Machine-learning estimates, not calculations

bixbyite In2O3 [Ia-3], Mn on In's site next to S on O's site / ML-predicted HSE06 hybrid DFT / pairing energy (> 0 is attractive) for Mn_{In}²⁺ + S_{O}²⁺ -> (Mn_{In}–S_{O})⁴⁺: 0.21 eV
silicon (Si), Li_{i}-H_{i} associate / ML-estimated HSE06 hybrid DFT / pairing energy (> 0 is attractive) for H_{i}⁻ + Li_{i}⁺ -> (H_{i}–Li_{i})⁰: 1.09 eV
monoclinic zirconium dioxide, O_{i}-Sc_{Zr} associate / surrogate HSE06 hybrid DFT / pairing energy (> 0 is attractive) for E_F at the CBM: -0.22 eV
gallium nitride (GaN), Nb_{Ga}-La_{Ga} associate / ML-predicted HSE06 hybrid DFT / pairing energy (> 0 is attractive) for neutral defects: 0.25 eV
hexagonal germania, V_{Ge}-Cd_{Ge} associate / ML-HSE06 hybrid DFT / pairing energy (> 0 is attractive) for Cd_{Ge}²⁻ + V_{Ge}²⁻ -> (Cd_{Ge}–V_{Ge})⁴⁻: -1.09 eV
cuprite (copper(I) oxide), Ga_{Cu}-Fe_{Cu} associate / ML-estimated HSE06 hybrid DFT / pairing energy (> 0 is attractive) for E_F at midgap: 0.12 eV
m-hafnia, N_{i}-Re_{Hf} associate / surrogate HSE06 hybrid DFT / pairing energy (> 0 is attractive) for Fermi level at the host's own trapped hole's level: -1.76 eV
aluminum nitride (AlN), H_{i}-Nb_{Al} associate / ML-HSE06 hybrid DFT / pairing energy (> 0 is attractive) for neutral defects: 3.01 eV
romarchite (tin monoxide), Mn_{Sn}-Cu_{Sn} associate / ML-estimated HSE06 hybrid DFT / pairing energy (> 0 is attractive) for Cu_{Sn}⁰ + Mn_{Sn}⁰ -> (Cu_{Sn}–Mn_{Sn})⁰: 0.48 eV
α-aluminum oxide [R-3c, No. 167], Zr_{Al}-P_{O} associate / estimated HSE06 hybrid DFT / pairing energy (> 0 is attractive) for P_{O}²⁺ + Zr_{Al}⁺ -> (P_{O}–Zr_{Al})³⁺: -0.34 eV
4H-silicon carbide, Cu_{i}-Ge_{Si} associate / ML-predicted HSE06 hybrid DFT / pairing energy (> 0 is attractive) for Ge_{Si}⁰ + Cu_{i}⁺ -> (Ge_{Si}–Cu_{i})⁺: 0.09 eV
zinc-blende InP [F-43m], As on In's site next to B on In's site / surrogate HSE06 hybrid DFT / pairing energy (> 0 is attractive) for E_F at midgap: 0.08 eV